Machine-learning estimates, not calculations

film of AgMg(110) on niobium carbide (110) (rock salt structure) | estimated r2SCAN+rVV10 (remark: this method has passed no lab check, and failed one on pairs that react) | work of separation: 2.6 J/m²